Machine-learning estimates, not calculations

With surrogate HSE06, we obtain for a silicon–sodium defect pair (Si_B–Na_i) in c-BN a binding energy (positive if they attract) (Si_B(-1) + Na_i(0) → Si_B–Na_i(-1)) of 2.27 eV.

Calculations on a manganese–phosphorus defect pair (Mn_Ga–P_N) in wurtzite GaN [No. 186] with surrogate HSE06 (remark: shallow levels aren't counted) yield a transition level above valence band (0/-1) of 2.12 eV.

Calculations on a beryllium–yttrium defect pair (Be_Hf–Y_Hf) in monoclinic HfO2 with ML-predicted HSE06 (remark: shallow levels aren't counted) yield a transition level above valence band (+2/+1) of 0.18 eV.

With surrogate r2SCAN, we obtain for vacancy-assisted diffusion of substitutional tellurium on oxygen sites in trigonal SiO2 [No. 154] (α-quartz, q = +1) a migration barrier of 4.46 eV.

With ML-HSE06, we obtain for F on O's site next to Mn on In's site in bixbyite In2O3 [Ia-3] (remark: shallow levels aren't counted) a transition level above valence band (+3/+2) of 0.11 eV.

Calculations on a lithium–phosphorus defect pair (Li_Si–P_Si) in diamond cubic Si with estimated HSE06 (remark: shallow levels aren't counted) yield a transition level above valence band (+1/0) of 0.03 eV.

With estimated r2SCAN, we obtain for Si migration by the vacancy mechanism in ZnS [F-43m] (zinc-blende, on Zn's site, paired with a vacancy of Zn, charge 0) a migration barrier of 2.06 eV.

With ML-estimated HSE06, we obtain for a nitrogen–hydrogen defect pair (N_Si–H_i) in 4H-SiC a binding energy (positive if they attract) (between neutral defects) of 3.13 eV.